{"formula": "rhombohedral PtTe(0001)/orthorhombic ZrPtGe(001) interface", "xc": "ML-r2SCAN+rVV10", "remark": "this method failed a lab check", "W_sep [J m-2]": 1.5}
{"formula": "MAX-phase V2GaC(0001)/α-Ta(111) interface", "xc": "ML-r2SCAN+rVV10", "remark": "this method failed a lab check", "W_sep [J m-2]": 4.4}
{"formula": "P63/mmc Sc2O2S(0001) on R-3c TeO3(11-20), fit 2", "xc": "ML-r2SCAN+rVV10", "remark": "this method failed a lab check", "W_sep [J m-2]": 1.6}
{"formula": "P6/mmm TiB2(0001) on P63/mmc SrIn2P2(0001)", "xc": "ML-r2SCAN+rVV10", "remark": "this method failed a lab check", "W_sep [J m-2]": 3.0}
{"formula": "P21/m In6S7(100) on P-3m1 BaMg2P2(0001), fit 2", "xc": "ML-r2SCAN+rVV10", "remark": "this method failed a lab check", "W_sep [J m-2]": 0.8}
{"formula": "monoclinic Bi2O3(10-1)/cubic AlP(110) interface", "xc": "ML-r2SCAN+rVV10", "remark": "this method failed a lab check", "W_sep [J m-2]": 1.1}
{"formula": "tetragonal PdSe(110)/tetragonal CuGaSe2(101) interface", "xc": "ML-r2SCAN+rVV10", "remark": "this method failed a lab check", "W_sep [J m-2]": 0.7}
{"formula": "rhombohedral PdCoO2(0001)/cubic antiperovskite Ca3PN(100) interface", "xc": "ML-r2SCAN+rVV10", "remark": "this method failed a lab check", "W_sep [J m-2]": 2.9}
{"formula": "tetragonal ZrO2(101)/hexagonal WSe2(0001) interface", "xc": "ML-r2SCAN+rVV10", "remark": "this method failed a lab check", "W_sep [J m-2]": 0.4}
{"formula": "P63/mmc RhTe(10-10) on Fd-3m Si(111)", "xc": "ML-r2SCAN+rVV10", "remark": "this method failed a lab check", "W_sep [J m-2]": 2.1}
{"formula": "fcc Pt(100)/hexagonal C(0001) interface", "xc": "ML-r2SCAN+rVV10", "remark": "this method failed a lab check", "W_sep [J m-2]": 0.6}
{"formula": "cubic NaBr(100)/monoclinic As2Se3(010) interface", "xc": "ML-r2SCAN+rVV10", "remark": "this method failed a lab check", "W_sep [J m-2]": 0.2}
{"formula": "A15 Nb3Au(110)/tetragonal SnO(001) interface", "xc": "ML-r2SCAN+rVV10", "remark": "this method failed a lab check", "W_sep [J m-2]": 1.8}
{"formula": "rhombohedral GeSb2Te4(0001)/orthorhombic Ca2Ge(100) interface", "xc": "ML-r2SCAN+rVV10", "remark": "this method failed a lab check", "W_sep [J m-2]": 0.9}
{"formula": "hexagonal PtSn(10-11)/cubic Ge(111) interface", "xc": "ML-r2SCAN+rVV10", "remark": "this method failed a lab check", "W_sep [J m-2]": 2.3}
{"formula": "rhombohedral AlF3(01-12)/cubic MgSe(100) interface", "xc": "ML-r2SCAN+rVV10", "remark": "this method failed a lab check", "W_sep [J m-2]": 0.6}
{"formula": "fcc Pt(111)/NaCl-type HoS(100) interface", "xc": "ML-r2SCAN+rVV10", "remark": "this method failed a lab check", "W_sep [J m-2]": 3.5}
{"formula": "rhombohedral KErS2(0001)/cubic AlSb(111)A interface, fit 2", "xc": "ML-r2SCAN+rVV10", "remark": "this method failed a lab check", "W_sep [J m-2]": 0.3}
{"formula": "cubic Ti2C(100)/orthorhombic La4O4Se3(100) interface", "xc": "ML-r2SCAN+rVV10", "remark": "this method failed a lab check", "W_sep [J m-2]": 2.0}
{"formula": "cubic GaP(110)/orthorhombic LaGaO3(100) interface", "xc": "ML-r2SCAN+rVV10", "remark": "this method failed a lab check", "W_sep [J m-2]": 1.6}
{"formula": "P-3m1 Ge2Sb2Te5(0001) on Pnma Sr3GeO(010)", "xc": "ML-r2SCAN+rVV10", "remark": "this method failed a lab check", "W_sep [J m-2]": 0.8}
{"formula": "cubic GaSb(110)/orthorhombic LiB3O5(100) interface", "xc": "ML-r2SCAN+rVV10", "remark": "this method failed a lab check", "W_sep [J m-2]": 0.3}
{"formula": "rhombohedral CuAlO2(11-20)/hexagonal Si3N4(10-10) interface", "xc": "ML-r2SCAN+rVV10", "remark": "this method failed a lab check", "W_sep [J m-2]": 2.2}
{"formula": "Pm-3m KMgF3(100) on Fm-3m TiO2(111)", "xc": "ML-r2SCAN+rVV10", "remark": "this method failed a lab check", "W_sep [J m-2]": 0.6}